Estimated by a model fitted to DFT

Q: What does ML-estimated HSE06 give for Na on Al's site next to interstitial Cr in α-Al2O3 (space group R-3c) (remark: shallow levels aren't counted)?
A: The charge-state transition level (3+/2+) referenced to the VBM is 0.22 eV.

Q: What does ML-estimated HSE06 give for the Y-Mn pair (YTi–MnSr) in antiferrodistortive O3SrTi (remark: shallow levels aren't counted)?
A: The charge-state transition level (-/2-) referenced to the VBM is 2.98 eV.

Q: What does estimated HSE06 give for the Lu-Hf pair (LuZn–HfZn) in zinc-blende SeZn (space group F-43m, #216) (remark: shallow levels aren't counted)?
A: The charge-state transition level (3+/2+) referenced to the VBM is 1.59 eV.

Task: estimate the ML-predicted HSE06 result for the P-Mg pair (PSi–MgSi) in c-Si (remark: shallow levels aren't counted).
Answer: charge-state transition level (+/0) referenced to the VBM 0.15 eV

Task: estimate the ML-estimated HSE06 result for the vacancy-Hf pair (VP–HfGa) in zinc-blende GaP (remark: shallow levels aren't counted).
Answer: charge-state transition level (2+/0) referenced to the VBM 0.68 eV

Q: What does surrogate HSE06 give for the Zn-Sn pair (ZnZr–SnZr) in zircon-type O4SiZr (remark: shallow levels aren't counted)?
A: The charge-state transition level (-/2-) referenced to the VBM is 1.24 eV.

Q: What does ML-HSE06 give for the Se-C pair (SeO–CO) in quartz (O2Si) (space group P3_221, #154) (remark: shallow levels aren't counted)?
A: The charge-state transition level (2+/+) referenced to the VBM is 2.2 eV.

Q: What does estimated HSE06 give for the H-I pair (H(i)–I(O)) in monoclinic HfO2 (remark: shallow levels aren't counted)?
A: The charge-state transition level (0/2-) referenced to the VBM is 5.26 eV.

Q: What does ML-HSE06 give for the Re-Ba pair (ReAl–BaAl) in rhombohedral AlLaO3 (remark: shallow levels aren't counted)?
A: The charge-state transition level (-/2-) referenced to the VBM is 4.84 eV.

Q: What does ML-predicted HSE06 give for the F-N pair (F(i)–N(S)) in 2H-S2W (space group P6_3/mmc, #194) (remark: shallow levels aren't counted)?
A: The charge-state transition level (-/2-) referenced to the VBM is 0.71 eV.

Task: estimate the ML-estimated HSE06 result for the Co-Cu pair (Co(i)–Cu(Y)) in bixbyite O3Y2 (remark: shallow levels aren't counted).
Answer: charge-state transition level (-/2-) referenced to the VBM 4.8 eV

Task: estimate the ML-predicted HSE06 result for the Si-Ag pair (SiGa–AgGa) in beta-Ga2O3 (space group C2/m, #12) (remark: shallow levels aren't counted).
Answer: acceptor ionization energy (0/-) 1.64 eV

Q: What does estimated HSE06 give for the Cl-F pair (Cl(i)–F(O)) in rutile O2Ti (remark: shallow levels aren't counted)?
A: The acceptor ionization energy (0/-) is 3.16 eV.

Q: What does estimated HSE06 give for the P-Mg pair (PZr–MgZr) in ordered Hf0.5Zr0.5O2 (space group Pc, #7) (an ordered alloy) (remark: shallow levels aren't counted)?
A: The charge-state transition level (+/-) referenced to the VBM is 1.29 eV.

Task: estimate the estimated HSE06 result for P on C's site next to interstitial H in C (space group Fd-3m) (remark: shallow levels aren't counted).
Answer: charge-state transition level (+/0) referenced to the VBM 2.22 eV

Task: estimate the ML-estimated HSE06 result for Hf on Zr's site next to Zn on Zr's site in monoclinic ZrO2 (space group P21/c) (remark: shallow levels aren't counted).
Answer: charge-state transition level (-/2-) referenced to the VBM 1.2 eV

Q: What does surrogate HSE06 give for Mg on Si's site next to Ru on C's site in 3C-SiC (space group F-43m) (remark: shallow levels aren't counted)?
A: The charge-state transition level (2+/+) referenced to the VBM is 1.1 eV.

Q: What does ML-HSE06 give for S on O's site next to interstitial Co in MgO (space group Fm-3m) (remark: shallow levels aren't counted)?
A: The charge-state transition level (3+/2+) referenced to the VBM is 1.22 eV.

Q: What does surrogate HSE06 give for the Na-Ga pair (NaGa–GaAs) in zinc-blende AsGa (remark: shallow levels aren't counted)?
A: The charge-state transition level (+/0) referenced to the VBM is 0.27 eV.

Task: estimate the estimated HSE06 result for the O-C pair (OGe–CSi) in zinc-blende Si0.5Ge0.5 (an ordered alloy) (remark: shallow levels aren't counted).
Answer: charge-state transition level (+/0) referenced to the VBM 0.45 eV

Q: What does estimated HSE06 give for the Ta-Li pair (TaB–LiB) in h-BN (space group P6_3/mmc, #194) (remark: shallow levels aren't counted)?
A: The charge-state transition level (+/0) referenced to the VBM is 1.49 eV.

Q: What does ML-HSE06 give for the F-Al pair (F(i)–Al(Si)) in zircon-type HfO4Si (remark: shallow levels aren't counted)?
A: The acceptor ionization energy (0/-) is 1.61 eV.

Task: estimate the ML-HSE06 result for Fe on Al's site next to interstitial Cr in wurtzite AlN (space group P63mc) (remark: shallow levels aren't counted).
Answer: charge-state transition level (2+/+) referenced to the VBM 1.41 eV

Q: What does estimated HSE06 give for the Ca-Ca pair (CaW–CaW) in 2H-Se2W (space group P6_3/mmc, #194) (remark: shallow levels aren't counted)?
A: The charge-state transition level (-/2-) referenced to the VBM is 0.91 eV.